Task: estimate the ML-HSE06 result for Ta4Ni18Mo7O49 (space group P1).
Answer: ε∞ 4.70

Task: estimate the ML-r²SCAN result for the Al2O3/crystalline Pb3CrC4 interface, with 2 O/nm² at the interface (remark: a learned potential made the glass; this method failed a lab check).
Answer: EWF 4.24 eV

Q: What does ML-r2SCAN+rVV10 give for BaH2 (space group P-3m1) (temperature: 300)?
A: The directionally averaged lattice thermal conductivity κl at 300 K for a monoisotopic composition (Peierls–Boltzmann equation, r2SCAN) is 7.3 W/m-K.

Q: What does ML-RPBE give for the (10-14) surface plane of BaSr2Pd9 (space group R-3m)?
A: The energy of sulfur adsorption with the revised Perdew–Burke–Ernzerhof (RPBE) functional is -1.91 eV.

Task: estimate the ML-GW (G0W0@r2SCAN) result for CaCd2O3 (space group Imm2).
Answer: predicted band gap 2.30 eV

Q: What does ML-r2SCAN+rVV10 give for the In(101)/ZrSi(210) interface (remark: this method failed a lab check)?
A: The ideal work of separation is 1.63 J/m².

Q: What does ML-r2SCAN+rVV10 give for amorphous La2O3/ZrO2/Ta2O5-doped Al2O3 (6.8 mol% La2O3, 5.8 mol% ZrO2 and 2.9 mol% Ta2O5) (remark: a learned potential made the glass)?
A: The mass per unit volume is 3.79 g cm⁻³.

Task: estimate the ML-r²SCAN result for Ta2SiGeWO6 (space group P-1).
Answer: bulk modulus B0 155 GPa

Task: estimate the ML-r2SCAN+rVV10 result for the Zr(0001)/β-gallia-structured Ga2O3(100) interface (remark: this method failed a lab check).
Answer: ideal work of separation 2.50 J/m²

Task: estimate the ML-r2SCAN+rVV10 with HSE06 band edges result for monolayer PdSe2 in contact with TiS2 (remark: this method failed a lab check).
Answer: electron injection barrier 1.77 eV

Task: estimate the ML-r²SCAN result for the (010) surface plane of Ta5Ag (space group Cmmm).
Answer: electron work function 4.51 eV

Task: estimate the ML-HSE06 result for the (001) surface plane of InNb3O8 (space group P-1) (from the bulk band edges).
Answer: ionization energy 5.93 eV